ML-HSE06+SOC gives the InxGa1−xP (x = 0.625)/InxGa1−xP (x = 0.25) heterojunction, (001) orientation, at the in-plane lattice constant of GaAs (remark: this method failed a lab check) a CBO (In0.25Ga0.75P relative to In0.625Ga0.375P) of 0.21 eV.
ML-HSE06+SOC gives the GaAs1−xSbx (x = 0.75)/InxAl1−xSb (x = 0.625) heterojunction, (110) orientation, at the in-plane lattice constant of CdTe (remark: this method failed a lab check) a CBO (In0.625Al0.375Sb relative to GaAs0.25Sb0.75) of 0.81 eV.
ML-HSE06+SOC predicts that the In0.4375Ga0.5625As0.3125P0.6875/InP heterojunction, (110) orientation, at the in-plane lattice constant of GaSb (remark: this method failed a lab check) has a CBO (InP relative to In0.4375Ga0.5625As0.3125P0.6875) of 0.16 eV.
ML-HSE06+SOC predicts that the InxGa1−xN (x = 0.375)/AlxGa1−xN (x = 0.125) heterojunction, (10−10) orientation, at the in-plane lattice constant of In0.25Al0.75N (remark: this method failed a lab check) has a CBO (Al0.125Ga0.875N relative to In0.375Ga0.625N) of 0.96 eV.
ML-HSE06+SOC predicts that In0.0625Al0.875Ga0.0625N/Al0.3125Ga0.6875N on GaN(0001) (remark: this method failed a lab check) has a CBO (Al0.3125Ga0.6875N relative to In0.0625Al0.875Ga0.0625N) of -0.54 eV.
ML-HSE06+SOC predicts that In0.3125Al0.6875Sb/AlAs0.375Sb0.625 on InAs(001) (remark: this method failed a lab check) has a CBO (AlAs0.375Sb0.625 relative to In0.3125Al0.6875Sb) of -0.23 eV.
ML-HSE06+SOC predicts that the AlSb/InAs1−xSbx (x = 0.125) heterojunction, (001) orientation, at the in-plane lattice constant of InAs (remark: this method failed a lab check) has a CBO (InAs0.875Sb0.125 relative to AlSb) of -1.36 eV.
ML-HSE06+SOC gives the InxGa1−xAs (x = 0.75)/CdS1−xSex (x = 0.75) heterojunction, (001) orientation, at the in-plane lattice constant of GaSb (remark: this method failed a lab check) a CBO (CdS0.25Se0.75 relative to In0.75Ga0.25As) of 0.33 eV.
ML-HSE06+SOC predicts that the InxGa1−xAs (x = 0.5)/GaP1−xSbx (x = 0.75) heterojunction, (001) orientation, at the in-plane lattice constant of InP (remark: this method failed a lab check) has a CBO (GaP0.25Sb0.75 relative to In0.5Ga0.5As) of 0.72 eV.
ML-HSE06+SOC gives MgS0.375Te0.625/Zn0.8125Cd0.1875Te on GaSb(001) (remark: this method failed a lab check) a CBO (Zn0.8125Cd0.1875Te relative to MgS0.375Te0.625) of -0.14 eV.
ML-HSE06+SOC predicts that the InxAl1−xAs (x = 0.3125)/In0.25Al0.75As0.3125P0.6875 heterojunction, (001) orientation, at the in-plane lattice constant of In0.46Al0.54As (remark: this method failed a lab check) has a CBO (In0.25Al0.75As0.3125P0.6875 relative to In0.3125Al0.6875As) of -0.28 eV.
ML-HSE06+SOC predicts that the Al0.5Ga0.5As0.8125Sb0.1875/AlxGa1−xAs (x = 0.25) heterojunction, (110) orientation, at the in-plane lattice constant of Ge (remark: this method failed a lab check) has a CBO (Al0.25Ga0.75As relative to Al0.5Ga0.5As0.8125Sb0.1875) of -0.05 eV.